Surrogate-model predictions

crystal & functional & remark & work of separation [J m-2] \\
\hline
Y$_5$Si$_3$ (0001) (P6$_3$/mcm)/TaN (10-10) (P-6m2) & ML-predicted r2SCAN+rVV10 & - & 1.84 \\
rhombohedral B₁₃C₂(01-12) deposited on orthorhombic LaCrO₃(100) & ML-predicted r2SCAN+rVV10 & this method failed a lab check: work of separation & 3.25 \\
CoSi$_2$ (110) (Fm-3m)/Zr$_2$Si (101) (I4/mcm) & ML-predicted r2SCAN+rVV10 & - & 3.45 \\
BaNbO$_3$ (100) (Pm-3m)/Nb$_3$Au (100) (Pm-3n) & ML-predicted r2SCAN+rVV10 & - & 2.64 \\
Pnma Ir2Si(001) on P42/n Zr3Si(110) & ML-predicted r2SCAN+rVV10 & - & 5.25 \\
NiSi$_2$ (110) (Fm-3m)/Nb$_2$Se (100) (C2/m) & ML-predicted r2SCAN+rVV10 & - & 1.99 \\
Mg (0001) (P6$_3$/mmc)/TlBiS$_2$ (0001) (R-3m) & ML-predicted r2SCAN+rVV10 & this method failed a lab check: work of separation & 0.27 \\
I4/mmm TiAl3(001) on Pnma GdScO3(100) & ML-predicted r2SCAN+rVV10 & this method failed a lab check: work of separation & 1.84 \\
NaTmS$_2$ (0001) (R-3m)/YF$_3$ (101) (Pnma) & ML-predicted r2SCAN+rVV10 & - & 0.58 \\
LiPd (10-11) (P-6m2)/Mo$_2$GaC (10-12) (P6$_3$/mmc) & ML-predicted r2SCAN+rVV10 & - & 2.54 \\
La$_2$O$_2$Te (102) (I4/mmm)/K$_2$MgH$_4$ (001) (I4/mmm) & ML-predicted r2SCAN+rVV10 & - & 0.4 \\
AgCoO$_2$ (10-10) (P6$_3$/mmc)/BaPdS$_2$ (110) (Cmcm) & ML-predicted r2SCAN+rVV10 & - & 0.83 \\